formula  space group  theory  ionization energy [eV]
MgS₃Sn (130)  Cmc2₁, orthorhombic  ML-r²SCAN  6.28